# Properties predicted by machine learning (not calculations)

1. CoSi$_2$(110) contact to single-layer Bi$_2$Te$_3$: ML-r2SCAN+rVV10 unrelaxed work of separation 1.11 J/m²
2. Cu(111) contact to single-layer TiS$_3$: ML-r2SCAN+rVV10 unrelaxed work of separation 1.35 J/m²